- KLaNi(CN)6 in P-31c: ML-r2SCAN vibrational free energy at 100 K 95 meV per atom
- Rb₄K₂Co₂O₅ in C2/m, No. 12: ML-r²SCAN+U K/μ 3.3
- Sc₆GeS₄ in C222₁, No. 20: ML-r2SCAN theoretical density 3.7 g/cm³
- barium nickel tetrafluoride in Cmcm, No. 63: ML-HSE06 birefringence Δn 0.03